compound & symmetry & functional & electronic contribution to the dielectric constant \\
\hline
MnNd$_{2}$O$_{9}$Ta$_{2}$ & P$\bar{1}$ & ML-HSE06 & 4.31 \\